At the ML-HSE06 level, Re<sub>2</sub>OBr<sub>8</sub> (space group No. 2) shows a predicted VBM–CBM gap of 0.6 eV.
According to ML-HSE06, CaVF7 (space group P21/m) has a predicted VBM–CBM gap of 4.3 eV.
According to ML-HSE06, PdPtCd₂O₆ (space group P2₁/c) has a predicted VBM–CBM gap of 1.9 eV.
According to ML-HSE06, Ca<sub>4</sub>DyTiInO<sub>8</sub> (space group No. 164) (remark: 4f levels left out) has a predicted VBM–CBM gap of 1.8 eV.
According to ML-GW (G0W0 from r²SCAN), Ge<sub>3</sub>VS<sub>8</sub>F<sub>48</sub> (space group No. 2) has a predicted VBM–CBM gap of 5.2 eV.
At the ML-HSE06 level, In<sub>5</sub>Ga<sub>2</sub>N<sub>7</sub> (space group No. 144) shows a predicted VBM–CBM gap of 1.1 eV.
At the ML-DD-RSH-CAM level, Ca<sub>2</sub>ZrO<sub>4</sub> (space group No. 164) shows a predicted VBM–CBM gap of 6.7 eV.
According to ML-HSE06, Na4Cd2SnPbS8 (space group I-4) has a predicted VBM–CBM gap of 2.1 eV.
At the ML-HSE06 level, Ag<sub>4</sub>Bi<sub>3</sub>InS<sub>8</sub> (space group No. 166) shows a predicted VBM–CBM gap of 0.5 eV.
According to ML-HSE06, Rb<sub>23</sub>Zr<sub>12</sub>ClO<sub>36</sub> (space group No. 1) has a predicted VBM–CBM gap of 4.0 eV.
According to ML-HSE06, Sr<sub>3</sub>CePu<sub>2</sub>N<sub>6</sub> (space group No. 12) has a predicted VBM–CBM gap of 1.2 eV.
According to ML-HSE06, KSc(CO<sub>3</sub>)<sub>2</sub> (space group No. 122) has a predicted VBM–CBM gap of 6.0 eV.
According to ML-HSE06, CrTi<sub>3</sub>O<sub>8</sub> (space group No. 47) has a predicted VBM–CBM gap of 1.5 eV.
At the ML-HSE06 level, C<sub>2</sub>H<sub>6</sub>Cl<sub>3</sub>O<sub>2</sub>Ta (space group No. 2) shows a predicted VBM–CBM gap of 4.4 eV.
According to ML-HSE06, HgCr<sub>4</sub>S<sub>8</sub> (space group No. 216) has a predicted VBM–CBM gap of 0.0 eV.
According to ML-HSE06, KLiZnGeP4 (space group I-4) has a predicted VBM–CBM gap of 2.1 eV.